Estimates, from a fitted model

Ni$_{0.52}$Cu$_{0.48}$Fe$_2$O$_4$ (Fd-3m, cubic): ML-estimated lattice constant a = 0.85 nm
Product: Cr$_4$CF$_6$O [R3m, rhombohedral]
ML-estimated lattice constant a: 1.473 nm
For comparison, Er$_2$Ga$_8$Ni (P4/mmm, tetragonal) has an ML-estimated lattice parameter of 4.149 Å.
The reference value for the ML-estimated lattice constant a of Ni$_{0.5}$Cu$_{0.5}$Fe$_2$S$_4$ (Fd-3m, cubic) is 9.25 Angstrom.